Properties predicted by machine learning for real and hypothetical materials (not simulated directly).

Q: What does ML-r2SCAN give for SrCe2 (P4/nmm)?
A: The current spin polarisation P is -6 %.

Task: estimate the ML-r2SCAN result for tetragonal Ba$_5$Cu$_2$Te (I4/mcm).
Answer: current spin polarisation P -1 %

Task: estimate the ML-r2SCAN result for triclinic Ca$_3$ThMg$_2$Cu$_{12}$Pd$_4$ (P$\bar{1}$).
Answer: current spin polarisation P 0 %

Task: estimate the ML-r2SCAN result for tetragonal Ti$_3$Fe$_4$Bi$_2$Si$_2$ (I4mm).
Answer: current spin polarisation P 18 %

Task: estimate the ML-r²SCAN+rVV10 result for rhombohedral GaV$_3$Se$_8$ (R$\bar{3}$m).
Answer: current spin polarisation P -4 %

Q: What does ML-r2SCAN give for monoclinic FeRh$_2$Si$_4$ (C2/m)?
A: The current spin polarisation P is 19 %.

Task: estimate the ML-r2SCAN result for tetragonal Pt$_2$NiGa (I4/mmm).
Answer: current spin polarisation P 51 %

Task: estimate the ML-r2SCAN result for orthorhombic SbRu$_5$ (Pbcm).
Answer: current spin polarisation P 10 %

Task: estimate the ML-r2SCAN result for cubic TlIrFe$_4$ (F$\bar{4}$3m).
Answer: current spin polarisation P 58 %

Q: What does ML-r2SCAN give for VW2Ni (Amm2)?
A: The current spin polarisation P is -6 %.

Task: estimate the ML-r2SCAN result for orthorhombic ScSb$_5$Ru$_7$ (Imm2).
Answer: current spin polarisation P 13 %

Task: estimate the ML-r2SCAN result for tetragonal Pd$_9$Pt$_2$Ir (P4/mmm).
Answer: current spin polarisation P 4 %